Q: What does ML-HSE06 give for Sc$_{2}$Mn$_{3}$S$_{6}$ (space group #166)?
A: The predicted min. direct gap is 2.3 eV.

Task: estimate the ML-r2SCAN+rVV10 result for Sr2OCl2 (space group Ibam).
Answer: predicted min. direct gap 4.3 eV

Task: estimate the ML-HSE06 result for ZnGeTe$_{2}$ (space group #160).
Answer: predicted min. direct gap 1.5 eV

Q: What does ML-r2SCAN+rVV10 give for PTeN$_{9}$ (space group #14)?
A: The predicted min. direct gap is 2.3 eV.

Q: What does ML-HSE06 give for ZnMo$_{2}$O$_{7}$ (space group #4)?
A: The predicted min. direct gap is 4.9 eV.

Q: What does ML-HSE06 give for Ag$_{2}$TaNbO$_{6}$ (space group #18)?
A: The predicted min. direct gap is 3.3 eV.

Task: estimate the ML-r2SCAN+U result for Ti$_{2}$CdTeWO$_{10}$ (space group #63).
Answer: predicted min. direct gap 2.6 eV

Q: What does ML-r2SCAN+rVV10 give for AlGa$_{4}$Sb$_{4}$As (space group #69)?
A: The predicted min. direct gap is 0.4 eV.

Q: What does ML-r2SCAN+rVV10 give for C$_{11}$H$_{9}$ClO$_{4}$ (space group #4)?
A: The predicted min. direct gap is 3.1 eV.

Task: estimate the ML-HSE06 result for SrScAsO (space group P63mc).
Answer: predicted min. direct gap 2.2 eV

Q: What does ML-r²SCAN give for Cd$_{3}$(PO$_{4}$)$_{2}$ (space group #2)?
A: The predicted min. direct gap is 3.3 eV.

Q: What does ML-HSE06 give for UNBr (space group #129)?
A: The predicted min. direct gap is 1.8 eV.

Task: estimate the ML-HSE06 result for ZrO(TeO$_{3}$) (space group #11).
Answer: predicted min. direct gap 4.5 eV

Q: What does ML-r2SCAN+rVV10 give for Cs$_{6}$Cl$_{5}$F (space group #12)?
A: The predicted min. direct gap is 5.5 eV.

Task: estimate the ML-HSE06 result for InWN$_{3}$ (space group #12).
Answer: predicted min. direct gap 2.3 eV

Task: estimate the ML-HSE06 result for GaPO$_{3}$ClF (space group #143).
Answer: predicted min. direct gap 6.3 eV

Task: estimate the ML-r2SCAN+rVV10 result for ZnSbF$_{5}$ (space group #15).
Answer: predicted min. direct gap 4.8 eV

Q: What does ML-HSE06 give for FeReO$_{4}$ (space group #88)?
A: The predicted min. direct gap is 1.3 eV.

Task: estimate the ML-r²SCAN result for SrSO$_{4}$ (space group #62).
Answer: predicted min. direct gap 7.0 eV

Q: What does ML-HSE06 give for Na4TeO5 (space group C2/m)?
A: The predicted min. direct gap is 4.1 eV.

Q: What does ML-HSE06 give for SiPoO4 (space group I41/a)?
A: The predicted min. direct gap is 4.4 eV.

Q: What does ML-r²SCAN give for Na2TaGa2SbMo3O18 (space group P-1)?
A: The predicted min. direct gap is 3.7 eV.

Q: What does ML-r²SCAN give for In$_{2}$AlF$_{9}$ (space group #150)?
A: The predicted min. direct gap is 5.7 eV.

Task: estimate the ML-r²SCAN result for Ca10As2S7 (space group Cmc21).
Answer: predicted min. direct gap 1.5 eV

Q: What does ML-r²SCAN give for NaCa$_{2}$PuO$_{6}$ (space group #146)?
A: The predicted min. direct gap is 2.1 eV.

Task: estimate the ML-r²SCAN result for Na2Li8O5 (space group C2/m).
Answer: predicted min. direct gap 4.5 eV

Task: estimate the ML-r2SCAN+rVV10 result for FrAuCl$_{4}$ (space group #15).
Answer: predicted min. direct gap 2.1 eV

Task: estimate the ML-r²SCAN result for scheelite-type NaYMo$_{2}$O$_{8}$ (space group #82).
Answer: predicted min. direct gap 3.6 eV

Q: What does ML-HSE06 give for NaTlP$_{2}$Se$_{6}$ (space group #163)?
A: The predicted min. direct gap is 1.9 eV.

Q: What does ML-r2SCAN+U give for NiMn$_{2}$CoS$_{6}$ (space group #146)?
A: The predicted min. direct gap is 0.5 eV.

Task: estimate the ML-HSE06 result for Dy3Ga5O12 (space group Ia-3d) (remark: 4f levels left out).
Answer: predicted min. direct gap 5.3 eV

Task: estimate the ML-HSE06 result for CrO3 (space group Pnma).
Answer: predicted min. direct gap 3.3 eV